Learned estimates of DFT results (not calculations).

We ran ML-r2SCAN+rVV10 on tetragonal CaY14HfOC15 (P4mm, tetragonal) and found that its incompressibility is 116 GPa.